{"formula": "TiNi/SiO₂ stack", "xc": "ML-r2SCAN", "remark": "a learned potential made the glass", "work of separation with slabs frozen at the interface geometry [J m-2]": 2.23}
{"formula": "amorphous Ta9Te56S35", "xc": "ML-r²SCAN+rVV10", "remark": "a learned potential made the glass", "Young's modulus [GPa]": 20.4}
{"formula": "Na₀.₈₈Hf₀.₁₂Ox glass", "xc": "ML-r²SCAN+rVV10", "remark": "a learned potential made the glass", "Young's modulus [GPa]": 42.2}
{"formula": "Pnma Sb2S3(100) on P-43m Cu3TaS4(100), fit 2", "xc": "ML-r²SCAN+rVV10 with HSE06 band edges", "E_v(film) - E_v(substrate) [eV]": -0.39}
{"formula": "FeTa₂S₆", "sg": "No. 136", "case": "(110) face, from the bulk band edges", "xc": "ML-r²SCAN+U", "ionization energy [eV]": 5.87}
{"formula": "film of SrS (100) [Fm3̄m] on AlF₃ (112̄0) [R3̄c]", "xc": "ML-r²SCAN+rVV10 with HSE06 band edges", "E_v(film) - E_v(substrate) [eV]": 6.52}
{"formula": "amorphous SiO₂/HfO₂ gate stack with 75% Ba–25% Sn oxide dipole layer", "xc": "ML-r2SCAN", "remark": "a learned potential made the glass; this method failed a lab check; the HfO2 is largely crystalline", "V_th shift [V]": -1.099}
{"formula": "S₀.₅₉Se₀.₁₈Ge₀.₁₅Fe₀.₀₈ glass", "xc": "ML-r²SCAN+rVV10", "remark": "a learned potential made the glass", "Young's modulus [GPa]": 14.2}
{"formula": "ScRh₃ (100) [Pm3̄m]/GaF₃ (0001) [R3̄c]", "xc": "ML-r²SCAN+rVV10", "remark": "this method failed a lab check", "work of separation (WoS) [J m-2]": 2.16}
{"formula": "Fe₃SnSi", "sg": "No. 129", "xc": "ML-r2SCAN", "plasma frequency [eV]": 3.84}
{"formula": "Cr₃Ba/ZrO₂ stack", "xc": "ML-r2SCAN", "remark": "a learned potential made the glass", "work of separation with slabs frozen at the interface geometry [J m-2]": 2.54}
{"formula": "Ca₅Ho₈Zn₄O₂₁", "sg": "No. 119", "xc": "ML-r2SCAN", "B_0 [GPa]": 135}
{"formula": "MoPt₂Si₃ on top of AlN (101̄0)", "xc": "ML-r2SCAN", "interface energy per unit area [J m-2]": 1.80}
{"formula": "ordered Al₀.₇₅Sc₀.₂₅N", "sg": "No. 13", "xc": "ML-GW (G0W0 from r²SCAN)", "estimated E_g [eV]": 3.91}
{"formula": "SrIrGa₃", "sg": "No. 74", "xc": "ML-r²SCAN+rVV10", "shear elastic modulus [GPa]": 47.3}
{"formula": "BePtO₃", "sg": "No. 167", "case": "neutral Be vacancy, Be-rich", "xc": "ML-r2SCAN", "formation energy E_f [eV]": 6.64}
{"formula": "1L ZrS₃ contacted by VTe₂", "xc": "ML-r²SCAN+rVV10", "unrelaxed interfacial cleavage energy [J m-2]": 0.30}
{"formula": "CsAg2VSe4", "sg": "Ama2", "xc": "ML-r²SCAN+rVV10", "shear elastic modulus [GPa]": 7.6}
{"formula": "1L α-In₂Se₃ (octahedral In down) contacted by TiS₂", "xc": "ML-r²SCAN+rVV10", "unrelaxed interfacial cleavage energy [J m-2]": 0.25}
{"formula": "Cu₂CdCaTe₄", "sg": "No. 6", "xc": "ML-GW (G0W0 from HSE06)", "estimated E_g [eV]": 0.39}
{"formula": "La₆NbZn₃Ga₃₁Pt₆", "sg": "No. 38", "xc": "ML-r2SCAN", "plasma frequency [eV]": 2.86}
{"formula": "MnNaBr₃", "sg": "No. 62", "case": "(001) face", "xc": "ML-RPBE", "RPBE adsorption energy of OH [eV]": 1.35}
{"formula": "SeO₃", "sg": "No. 67", "xc": "ML-DD-r²SCANH with spin-orbit coupling", "estimated E_g [eV]": 5.77}
{"formula": "Ca₃CdO₄", "sg": "No. 65", "case": "(191) face", "xc": "ML-r2SCAN", "ionization energy [eV]": 4.39}
{"formula": "VP₂O₇", "sg": "No. 4", "xc": "ML-r²SCAN+U and HSE06", "ε_s": 10.3}
{"formula": "TaBO₄ (100) [I4₁/amd]/SiC₂N₄ (100) [Pn3̄m]", "xc": "ML-r²SCAN+rVV10", "remark": "this method failed a lab check", "work of separation (WoS) [J m-2]": 1.34}
{"formula": "Sr₂CaF₆", "sg": "No. 151", "case": "F vacancy, in the growth that favours it most", "xc": "ML-r²SCAN with HSE06 band edges", "remark": "further charges may be stable", "defect formation energy E^f for a mid-gap Fermi level [eV]": -2.08}
{"formula": "silicon calcium zirconium oxynitride glass (Si₀.₆₅Ca₀.₂₃Zr₀.₁₂O₁.₅₆₆N₀.₁₃₆)", "xc": "ML-r²SCAN+rVV10", "remark": "a learned potential made the glass", "Young's modulus [GPa]": 81}
{"formula": "YCl₃", "sg": "No. 62", "case": "(010) face, from the bulk band edges", "xc": "ML-r2SCAN", "ionization energy [eV]": 8.33}
{"formula": "Ta₂Ni on top of GaN (0001)", "xc": "ML-r²SCAN with HSE06 band edges", "remark": "this method failed a lab check", "n-SBH [eV]": 0.51}
{"formula": "Cs₄Ba₂CaNb₄PtO₁₇", "sg": "No. 44", "xc": "ML-r2SCAN", "remark": "without LO-TO splitting", "highest Γ-point phonon frequency [cm^-1]": 847}
{"formula": "yttrium zirconium oxynitride glass (Y₀.₆Zr₀.₄O₀.₈₁₅N₀.₅₉)", "xc": "ML-r2SCAN", "remark": "a learned potential made the glass", "total dielectric constant (electronic + ionic)": 23.1}